Machine-learning estimates, not calculations

Ni(001) on Al-ended AlB2(0001) (aluminium diboride structure) | ML-predicted r2SCAN+rVV10 (remark: this method has passed no lab check, and failed one on pairs that react) | ideal work of separation: 5.22 J/m2
Fm-3m Ir(100) on P63/mmc Tm(10-10) | ML-predicted r2SCAN+rVV10 | ideal work of separation: 5.42 J/m2
Cmcm Fe3Al2Si4 (021) grown on I-42d CuAlSe2 (110) | ML-predicted r2SCAN+rVV10 (remark: this method failed a lab check: work of separation) | ideal work of separation: 1.24 J/m2
P6/mmm TaB2 (10-12) grown on Fd-3m PrMg2 (111) | ML-predicted r2SCAN+rVV10 | ideal work of separation: 3.2 J/m2
R32 Ni3Se2 (10-11) grown on P63/mmc Tm (0001) | ML-predicted r2SCAN+rVV10 | ideal work of separation: 3.18 J/m2
Pbam Ru5Si3(010) on R32 Ni3S2(10-11) | ML-predicted r2SCAN+rVV10 | ideal work of separation: 2.43 J/m2
P4/mmm PdHg (101) grown on P-62m SrAs (10-10) | ML-predicted r2SCAN+rVV10 (remark: this method failed a lab check: work of separation) | ideal work of separation: 1.44 J/m2
Pm-3m TiIr3 (110) grown on R-3m Bi2Te2Se (0001) | ML-predicted r2SCAN+rVV10 (remark: this method failed a lab check: work of separation) | ideal work of separation: 2.07 J/m2
I4/mmm BaO2 (001) grown on Fm-3m NiO (100) | ML-predicted r2SCAN+rVV10 | ideal work of separation: 0.76 J/m2
Pm-3m AuZn (110) grown on R-3m RbLaSe2 (10-14) | ML-predicted r2SCAN+rVV10 (remark: this method failed a lab check: work of separation) | ideal work of separation: 0.82 J/m2
I4/mcm SrS2 (112) grown on I41/amd BaCu2O2 (001) | ML-predicted r2SCAN+rVV10 | ideal work of separation: 1.04 J/m2
P63/mmc ScTe (10-13) grown on Fd-3m Ge (111) | ML-predicted r2SCAN+rVV10 (remark: this method failed a lab check: work of separation) | ideal work of separation: 1.93 J/m2
P63/mmc CuS (0001) grown on P4/mmm TaRu (110) | ML-predicted r2SCAN+rVV10 | ideal work of separation: 3.01 J/m2
R-3m CuInO2 (01-12) grown on P42/mnm TiO2 (110) | ML-predicted r2SCAN+rVV10 | ideal work of separation: 0.65 J/m2
P213 PdGa (100) grown on Cmcm ScSi (001) | ML-predicted r2SCAN+rVV10 | ideal work of separation: 2.34 J/m2
Pm-3m Ca3PN (110) grown on F-43m GaN (100) | ML-predicted r2SCAN+rVV10 | ideal work of separation: 2.8 J/m2